C4H4CuN3O3 (Pnma)
functional: ML-HSE06 hybrid DFT
estimated bandgap: 2.4 eV

two-layer NaInI4O12
functional: ML-r²SCAN+rVV10
remark: this method failed a lab check
ideal work of separation: 0.76 J/m2